Surrogate-model predictions

Formula, Functional, W_sep [J/m²]
HfRu(110) [Pm-3m] on top of Cr5B3(101) [I4/mcm], estimated r2SCAN+rVV10, 4.85